Estimated by a model fitted to DFT

At the ML-estimated r2SCAN+rVV10 level, I41/amd ZrSiO4(110) on P3121 Se(10-10) shows an ideal work of separation of 0.2 J m-2.
According to ML-estimated r2SCAN+rVV10, the orthorhombic NiSi (111)/cubic Cu (100) interface has an ideal work of separation of 3.5 J m-2.
According to ML-estimated r2SCAN+rVV10, a film of Mo (110) on Ti2N (101) (remark: this method has passed no lab check, and failed one on pairs that react) has an ideal work of separation of 3.8 J m-2.
At the ML-estimated r2SCAN+rVV10 level, the hexagonal Ta2GaC (0001)/TiSi2 (001) [Cmcm] interface shows an ideal work of separation of 4.6 J m-2.
According to ML-estimated r2SCAN+rVV10, the orthorhombic ZrSi2 (021)/cubic YSb (100) interface has an ideal work of separation of 1.1 J m-2.
At the ML-estimated r2SCAN+rVV10 level, the hexagonal AuSn (0001)/cubic GaSb (111)B interface (remark: this method failed a lab check: work of separation) shows an ideal work of separation of 1.8 J m-2.
At the ML-estimated r2SCAN+rVV10 level, the tetragonal CoGa3 (001)/orthorhombic Cu2ZnSiS4 (110) interface (remark: this method failed a lab check: work of separation) shows an ideal work of separation of 1 J m-2.
At the ML-estimated r2SCAN+rVV10 level, Ti(0001) on N-ended Ta2N(0001) (ε-Fe2N structure) (remark: this method has passed no lab check, and failed one on pairs that react) shows an ideal work of separation of 5.6 J m-2.
According to ML-estimated r2SCAN+rVV10, the tetragonal MoSi2 (110)/cubic Na2O (111) interface (remark: this method failed a lab check: work of separation) has an ideal work of separation of 0.6 J m-2.
According to ML-estimated r2SCAN+rVV10, the orthorhombic MoP2 (010)/cubic ZrB12 (100) interface has an ideal work of separation of 2.1 J m-2.
According to ML-estimated r2SCAN+rVV10, the rhombohedral LiPb (01-12)/monoclinic MoO2 (100) interface has an ideal work of separation of 1.5 J m-2.
At the ML-estimated r2SCAN+rVV10 level, the orthorhombic Y4C5 (010)/orthorhombic TiSi (001) interface shows an ideal work of separation of 3.8 J m-2.
According to ML-estimated r2SCAN+rVV10, the cubic Co2FeAl (100)/cubic Po (100) interface has an ideal work of separation of 2.2 J m-2.
At the ML-estimated r2SCAN+rVV10 level, the hexagonal Nd (0001)/tetragonal MgF2 (101) interface (remark: this method failed a lab check: work of separation) shows an ideal work of separation of 0.6 J m-2.
According to ML-estimated r2SCAN+rVV10, the hexagonal NbN (10-10)/cubic CdSe (100) interface (remark: this method failed a lab check: work of separation) has an ideal work of separation of 0.5 J m-2.
At the ML-estimated r2SCAN+rVV10 level, a film of Pd (111) on VSi-terminated V3Si (001) (remark: this method has passed no lab check, and failed one on pairs that react) shows an ideal work of separation of 5 J m-2.